# Properties predicted by machine learning (not simulated directly)

Within ML-DFT (r2SCAN), triclinic Sr15Hf2B7Br7O26 (space group P-1) is found to have a formation energy of -3.05 eV/atom.